Machine-learning estimates, not calculations

compound, functional, W_sep [J m⁻²]
P-3m1 SrZn2P2(0001) grown on P4mm barium titanate (100), surrogate r2SCAN+rVV10, 0.89